# Learned estimates of DFT results for materials that may not exist

Calculations on the neutral antimony vacancy in Sb16Se21S3 [P-1, No. 2] (under antimony-rich conditions) with ML-r2SCAN+rVV10 yield an E_f of 1.9 eV. Calculations on the neutral copper vacancy in Ho5CuO4 [C2/m, No. 12] (under copper-rich conditions) with ML-DFT-r2SCAN yield an E_f of 0.9 eV. With ML-DFT-r2SCAN, we obtain for the neutral nitrogen vacancy in ScZr3N4 [C2/m, No. 12] (under nitrogen-rich conditions) an E_f of 3.8 eV. Calculations on the neutral thorium vacancy in Th4Zr2Sc3 [P-6m2, No. 187] (under thorium-rich conditions) with ML-DFT-r2SCAN yield an E_f of 2.0 eV. Calculations on a neutral Li vacancy in LiNb3O8 [P21/c] (Li-rich) with ML-DFT-r2SCAN yield an E_f of 5.9 eV. Calculations on a neutral Pd vacancy in PdSeS [P212121] (Pd-rich) with ML-r2SCAN+rVV10 yield an E_f of 1.5 eV. With ML-DFT-r2SCAN, we obtain for a neutral Tl vacancy in TlAgMn2Se4 [I-42m] (Tl-rich) an E_f of 2.4 eV. Calculations on a neutral Ba vacancy in BaAgSb [P-6m2] (Ba-rich) with ML-DFT-r2SCAN yield an E_f of 3.5 eV. Calculations on the neutral germanium vacancy in SrY3Ge3AuO13 [Cmce, No. 64] (under germanium-rich conditions) with ML-DFT-r2SCAN yield an E_f of 8.5 eV. With ML-DFT-r2SCAN, we obtain for the neutral carbon vacancy in Zr2NbC3 [P-3m1, No. 164] (under carbon-rich conditions) an E_f of 0.3 eV. With ML-r2SCAN+U, we obtain for the neutral oxygen vacancy in Al2HfTeO8 [Cmmm, No. 65] (under oxygen-rich conditions) an E_f of 2.9 eV. Calculations on the neutral oxygen vacancy in Ba3Sb2O8 [R-3m, No. 166] (under oxygen-rich conditions) with ML-DFT-r2SCAN yield an E_f of 2.3 eV.